Machine-learning estimates, not calculations

| compound | space group | system | method | binding energy of the 0 complex [eV] |
|---|---|---|---|---|
| alpha-quartz GeO2 | P3121 | Na on Ge's site next to interstitial Li | ML-estimated HSE06 | 1.77 |